## SrFe2BP (I4mm, No. 107)
ML-DFT-r2SCAN results
θ_CW: -634 K

## BaVF4 (C2/c)
ML-r2SCAN+U results
θ_CW: -37 K